Compound & Space group & Functional & Formation energy [eV/atom] \\
\hline
CsNaAgSb & P-3m1 & ML-r2SCAN+rVV10 & -0.42 \\